Ti6In27As26IN4Cl4 [Cmm2, orthorhombic]
functional: ML-r2SCAN
best-axis ρλ: 86 ×10⁻¹⁶ Ω m²

Sr6Ga6CuAg7Ir2 [P-3m1, trigonal]
functional: ML-r2SCAN
best-axis ρλ: 16.5 ×10⁻¹⁶ Ω m²

HoMn6Ge6 [P6/mmm, hexagonal]
functional: ML-r2SCAN
best-axis ρλ: 31.0 ×10⁻¹⁶ Ω m²

Sr2ScZrPt2 [Ibam, orthorhombic]
functional: ML-r2SCAN
best-axis ρλ: 15.6 ×10⁻¹⁶ Ω m²